Approximate values from a learned model for materials that may not exist

Within ML-r2SCAN, Cd3Os on amorphous Al2O3 (remark: a learned potential made the glass; this method failed a lab check) is found to have an effective work function of 3.85 eV.
Within ML-r2SCAN, Cu5K8O10 in Cm, monoclinic (remark: without LO-TO splitting) is found to have a highest phonon wavenumber at q = 0 (without LO–TO splitting) of 701 cm-1.